# Properties predicted by machine learning (not simulated directly)

Se85As15 glass was studied in ML-r2SCAN meta-GGA (remark: a learned potential made the glass), where its static dielectric constant ε0 equals 9.1.